Neural-network predictions:

- MgB2S4O16 (C2/c, #15): ML-DFT-r2SCAN longitudinal elastic wave velocity (v_l) 5.42 km s⁻¹
- Ca3(AlH4)3(AlO3) (Cmc2_1, #36): ML-DFT-r2SCAN longitudinal elastic wave velocity (v_l) 6.66 km s⁻¹
- Zn(PF6)2 (P1, #1): ML-r2SCAN+rVV10 longitudinal elastic wave velocity (v_l) 3.63 km s⁻¹
- YLaZnGa (F-43m, #216): ML-DFT-r2SCAN longitudinal elastic wave velocity (v_l) 4.18 km s⁻¹